Estimated by a model fitted to DFT

estimated HSE predicts that interstitial Li next to interstitial O in HfO2 in Pca21 has a binding energy of the complex for Li_i^{+1} + O_i^{+1} -> (Li_i-O_i)^{+2} (isolated defects minus complex) of -0.02 eV.
surrogate HSE predicts that the (Pt_Si–N_i) defect complex in Si-I has a binding energy of the complex for neutral pair from neutral constituents (isolated defects minus complex) of 1.47 eV.
ML-predicted HSE gives the (Be_Ga–Ti_Ga) defect complex in wurtzite GaN in P63mc a binding energy of the complex for neutral pair from neutral constituents (isolated defects minus complex) of 3.04 eV.